Neural-network predictions (not simulated directly)

ML-r2SCAN meta-GGA gives ZrGa on an InGaP2 (110) substrate an interfacial energy σ of -0.1 J/m2.

ML-r2SCAN meta-GGA predicts that Hf2Pd on a β-Ga2O3 (-201) substrate has an interfacial energy σ of -3.8 J/m2.

ML-r2SCAN meta-GGA gives the (51-1) face of Ag8HgNi2 (C2/m) a r2SCAN-calculated adsorption energy E_ads for NH3 of -0.7 eV.

ML-r2SCAN meta-GGA gives the Co3N/HfO2 interface (remark: a learned potential made the glass) a work of adhesion W_ad for rigid separation of 1.8 J/m2.

ML-r2SCAN+rVV10 gives amorphous Sb20Ge19Te37Se24 (remark: a learned potential made the glass) a formation energy E_f of 0.0 eV atom⁻¹.

ML-r2SCAN meta-GGA predicts that the HfMo/Al2O3 interface (remark: a learned potential made the glass; this method failed a lab check) has a gate electrode EWF of 3.7 eV.

ML-r2SCAN+rVV10 gives C10H8N4I4 (P-1) an electron band mass of 3 mₑ.

ML-r2SCAN+rVV10 with HSE06 band edges predicts that the Im-3m Cr (100)/P2/c LuTaO4 (11-1) interface (remark: this method failed a lab check) has a Schottky barrier height for electrons of 1.3 eV.

ML-r2SCAN meta-GGA gives the dilute limit of Co doping in ruthenium (P63/mmc) a solution energy E_sol (elemental solute reference) of 0.6 eV.

ML-r2SCAN+rVV10 predicts that Ge7SiSe8 (Fm-3m) has a G of 42 GPa.

ML-r2SCAN meta-GGA predicts that Y3Al5Ga2Te12 (Pnnm) has an average lattice thermal conductivity κ_L at 300 K without isotope scattering (Boltzmann transport equation, r2SCAN) of 0.9 W/mK.

ML-r2SCAN+rVV10 predicts that NaBSe2 (C2/m) (remark: without LO-TO splitting) has a highest-frequency Γ mode without LO–TO splitting of 849 cm⁻¹.